Predictions of a model fitted to DFT for materials that may not exist (not simulated directly).

tetragonal AlSc$_{2}$Yb$_{2}$ (No. 127); ML-r2SCAN; plasma energy 1.87 eV
Re6Ag2Pd3AuN12 (Cm); ML-r2SCAN; shear modulus 91 GPa